Machine-learning estimates, not calculations

surrogate r²SCAN+rVV10 run on Im-3m Ta (100) covered by Pnma Ni3B (001) finished: W_sep = 5.77 J/m2
surrogate r²SCAN+rVV10 run on Pnnm Bi2O2S (021) covered by Im-3m Fe (110) (remark: this method failed a lab check: work of separation) finished: W_sep = 1.67 J/m2
surrogate r²SCAN+rVV10 run on Fm-3m HfN(100) on P63/mmc Os(10-10) finished: W_sep = 4.11 J/m2
surrogate r²SCAN+rVV10 run on Cmcm NaAlF4 (010) covered by P2_1/m NbSe3 (001) (remark: this method failed a lab check: work of separation) finished: W_sep = 0.25 J/m2
surrogate r²SCAN+rVV10 run on Cmcm VB(111) on Pnma Ni3B(010) finished: W_sep = 5.44 J/m2
surrogate r²SCAN+rVV10 run on NbC (110) (rock salt type)/Sb (0001) interface (remark: this method has passed no lab check, and failed one on pairs that react) finished: W_sep = 1.39 J/m2
surrogate r²SCAN+rVV10 run on Fm-3m KBr (110) covered by P2_13 PtAl (110) (remark: this method failed a lab check: work of separation) finished: W_sep = 0.71 J/m2
surrogate r²SCAN+rVV10 run on Fd-3m Ge (111) covered by R-3m KBiS2 (11-20) finished: W_sep = 0.94 J/m2
surrogate r²SCAN+rVV10 run on P2_1/c La2Si2O7 (011) covered by Im-3m Nb (110) (remark: this method failed a lab check: work of separation) finished: W_sep = 1.33 J/m2
surrogate r²SCAN+rVV10 run on AlN (11−20) (wurtzite type)/V (110) interface (remark: this method failed its lab check) finished: W_sep = 2.96 J/m2
surrogate r²SCAN+rVV10 run on NiAl(110) on NaCl(001) (rock salt structure) (remark: this method failed a lab check: a work of adhesion's change between two substrates) finished: W_sep = 0.34 J/m2
surrogate r²SCAN+rVV10 run on Fm-3m HfN(100) on I4/mmm In(001) finished: W_sep = 1.39 J/m2
surrogate r²SCAN+rVV10 run on P63/m Ti3Se4(10-10) on P-6m2 InSe(0001) (remark: this method failed a lab check: work of separation) finished: W_sep = 0.63 J/m2
surrogate r²SCAN+rVV10 run on I4/mcm Mo2B(001) on P63/mcm Zr5Al3C(10-10) finished: W_sep = 4.29 J/m2
surrogate r²SCAN+rVV10 run on I4/mmm Gd2BiO2 (001) covered by I4/mmm Pt2Si (100) finished: W_sep = 3 J/m2
surrogate r²SCAN+rVV10 run on Fm-3m LaH2(111) on Cmcm ZrSi2(001) finished: W_sep = 1.91 J/m2
surrogate r²SCAN+rVV10 run on Cmmm Nb5B6 (010) covered by I4_1md NbAs (101) finished: W_sep = 3.73 J/m2
surrogate r²SCAN+rVV10 run on F-43m TiCoSb(110) on Fm-3m K2PdCl6(110) finished: W_sep = 1.9 J/m2
surrogate r²SCAN+rVV10 run on Pm-3m HfRu (100) covered by I-4 Zr3Te (100) finished: W_sep = 4.37 J/m2
surrogate r²SCAN+rVV10 run on R-3 MgTiO3 (0001) covered by F-43m BeSe (110) finished: W_sep = 0.45 J/m2
surrogate r²SCAN+rVV10 run on P4/mmm TiAlN2 (001) [rock salt (100)] covered by Im-3m Cs (110) finished: W_sep = 0.36 J/m2
surrogate r²SCAN+rVV10 run on R-3m CuAlO2(11-20) on P63/mmc MoSe2(0001) finished: W_sep = 0.5 J/m2
surrogate r²SCAN+rVV10 run on P4/mmm CoPt(101) on P-6m2 ZrTe(10-10) finished: W_sep = 1.43 J/m2
surrogate r²SCAN+rVV10 run on Fm-3m Co2FeAl(110) on Pnnm FeSe2(101) (remark: this method failed a lab check: work of separation) finished: W_sep = 2.19 J/m2